# Learned estimates of DFT results for known or invented materials (not calculations)

Task: estimate the ML-r²SCAN result for Sr2Pt4AgSi3 (strontium platinum silver silicide) (Pmmm).
Answer: K0 118 GPa

Task: estimate the ML-r2SCAN+rVV10 result for SrCsBrCl2 (P4/mmm).
Answer: K0 24.7 GPa

Task: estimate the ML-r²SCAN result for Ba4Ag3Au (Pmm2).
Answer: K0 25.0 GPa

Task: estimate the ML-r2SCAN+rVV10 result for GaLa4SbN (Cmmm).
Answer: K0 63 GPa

Q: What does ML-r2SCAN+U+rVV10 give for BiTiO3 (bismuth titanium oxide) (P-1)?
A: The K0 is 76 GPa.

Task: estimate the ML-r²SCAN result for La20Te6I5O9 (Pn-3).
Answer: K0 64 GPa

Q: What does ML-r²SCAN give for Ti5IrPt4 intermetallic (P4/mmm)?
A: The K0 is 212 GPa.

Task: estimate the ML-r2SCAN+U result for Ba2NiSeO6 (R-3m).
Answer: K0 112 GPa

Task: estimate the ML-r2SCAN+D3 result for WTe2I (Pmmn).
Answer: K0 25.6 GPa

Task: estimate the ML-r²SCAN result for Li3MgNb16C8 (lithium magnesium niobium carbide) (Cmcm).
Answer: K0 146 GPa

Task: estimate the ML-r²SCAN result for Ra2CeTiO6 (Fm-3m).
Answer: K0 144 GPa

Q: What does ML-r²SCAN give for Ta2Nb2Fe4Si7 (tantalum niobium iron silicide) (Pm)?
A: The K0 is 187 GPa.

Q: What does ML-r2SCAN+rVV10 give for Th2OsSn intermetallic (P4/mmm)?
A: The K0 is 103 GPa.

Q: What does ML-r²SCAN give for Ba4Ca6CuPd (C2/m)?
A: The K0 is 14.6 GPa.

Q: What does ML-r²SCAN give for Au2PtSi (gold platinum silicide) (I4/mcm)?
A: The K0 is 160 GPa.

Task: estimate the ML-r²SCAN result for NbIrB2 (niobium iridium boride) (Pnma).
Answer: K0 300 GPa

Q: What does ML-r2SCAN+U give for Ba3Ra3Os2O14 (barium radium osmium oxide) (P1)?
A: The K0 is 73 GPa.

Q: What does ML-r²SCAN give for Ba4NaB3N6 (C2221)?
A: The K0 is 62 GPa.

Q: What does ML-r²SCAN give for Ca2Pt2Ge (calcium platinum germanide) (C2/c)?
A: The K0 is 87 GPa.

Q: What does ML-r²SCAN give for RhCr4V12Y7O42 (P-31m)?
A: The K0 is 194 GPa.

Task: estimate the ML-r²SCAN result for Zr4GeAs7 (Pm).
Answer: K0 114 GPa

Q: What does ML-r²SCAN give for Ti13Ta3N16 (Pm-3m)?
A: The K0 is 309 GPa.

Task: estimate the ML-r²SCAN result for Gd5Ir3 intermetallic (P4/mmm).
Answer: K0 83 GPa

Task: estimate the ML-r²SCAN result for TaKSb2O6 (Pmm2).
Answer: K0 56 GPa